Machine-learning estimates, not calculations

## hexagonal Be(0001) grown on rhombohedral CuGaO<sub>2</sub>(01-12)
estimated r2SCAN+rVV10 results
remark: this method failed a lab check: work of separation
work of separation: 1.5 J/m²

## tetragonal CuGaSe<sub>2</sub>(110) grown on tetragonal InGaP<sub>2</sub>(100) [zincblende (110)]
estimated r2SCAN+rVV10 results
work of separation: 1.45 J/m²

## hexagonal TaS<sub>2</sub>(0001) grown on tetragonal Pt<sub>3</sub>Ge(101)
estimated r2SCAN+rVV10 results
work of separation: 1.7 J/m²

## orthorhombic SrZnO<sub>2</sub>(001) grown on cubic BaO(100)
estimated r2SCAN+rVV10 results
work of separation: 0.98 J/m²

## tetragonal Sn(101) grown on fcc Cu(100)
estimated r2SCAN+rVV10 results
work of separation: 2.13 J/m²

## Al(001) deposited on Ti-terminated CaTiO<sub>3</sub>(010)
estimated r2SCAN+rVV10 results
remark: this method failed a lab check: a work of adhesion's change between two substrates
work of separation: 1.31 J/m²

## trigonal Ag<sub>2</sub>F(10-10) grown on FeB-type ZrGe(001)
estimated r2SCAN+rVV10 results
work of separation: 2.15 J/m²

## cubic ScAl<sub>3</sub>(110) grown on orthorhombic Pb<sub>2</sub>OClF(001)
estimated r2SCAN+rVV10 results
remark: this method failed a lab check: work of separation
work of separation: 1.28 J/m²

## D03 LaMg<sub>3</sub>(111) grown on cubic Ir(110)
estimated r2SCAN+rVV10 results
work of separation: 4.45 J/m²

## C2/m TaSb2(20-1) on Fm-3m CaS(100)
estimated r2SCAN+rVV10 results
remark: this method failed a lab check: work of separation
work of separation: 0.39 J/m²

## rhombohedral SbI<sub>3</sub>(01-12) grown on wurtzite CuI(0001)B
estimated r2SCAN+rVV10 results
work of separation: 0.19 J/m²

## F-43m SiC(100) on P63/mmc BN(0001)
estimated r2SCAN+rVV10 results
work of separation: 1.31 J/m²